Estimated by a model fitted to DFT

When a film of cubic ScB12(110) on rhombohedral SbI3(01-12) is calculated with surrogate r2SCAN+rVV10 (remark: this method failed a lab check: work of separation), the ideal work of separation is 1.31 J/m^2.

We ran surrogate r2SCAN+rVV10 on a film of rhombohedral SrSn2As2(0001) on bcc Na(110) and found that its ideal work of separation is 0.62 J/m^2.

When a film of B2 TiTc(100) on antifluorite Rh2P(100) is calculated with surrogate r2SCAN+rVV10, the ideal work of separation is 4.9 J/m^2.

We ran surrogate r2SCAN+rVV10 on a film of pyrochlore La2Sn2O7(100) on rhombohedral NaLuS2(10-14) and found that its ideal work of separation is 1.2 J/m^2.

When Fm-3m Ca(110) on P-3m1 Ta2C(01-11) is calculated with surrogate r2SCAN+rVV10, the ideal work of separation is 1.88 J/m^2.

When Ce(001) on Pt-ended PtCoO2(0001) (delafossite structure) is calculated with surrogate r2SCAN+rVV10 (remark: this method has passed no lab check, and failed one on pairs that react), the ideal work of separation is 5.7 J/m^2.

When a film of orthorhombic LaRh(010) on cubic MgAg(111) is calculated with surrogate r2SCAN+rVV10, the ideal work of separation is 1.74 J/m^2.

We ran surrogate r2SCAN+rVV10 on a film of hexagonal TaSi2(10-10) on cubic Pd3Sn(100) and found that its ideal work of separation is 4 J/m^2.

When a film of hexagonal V2AlC(0001) on cubic RbGeI3(110) is calculated with surrogate r2SCAN+rVV10 (remark: this method failed a lab check: work of separation), the ideal work of separation is 1.94 J/m^2.

We ran surrogate r2SCAN+rVV10 on a film of perovskite PrScO3(100) on ilmenite-type CaSnO3(10-14) and found that its ideal work of separation is 2.18 J/m^2.

When a film of Ir(001) on molybdenum disilicide-structured MoSi2(110) is calculated with surrogate r2SCAN+rVV10 (remark: this method has passed no lab check, and failed one on pairs that react), the ideal work of separation is 5.3 J/m^2.

We ran surrogate r2SCAN+rVV10 on a film of Pd(111) on V-terminated 211 MAX-structured V2AlC(0001) (remark: this method has passed no lab check, and failed one on pairs that react) and found that its ideal work of separation is 5.37 J/m^2.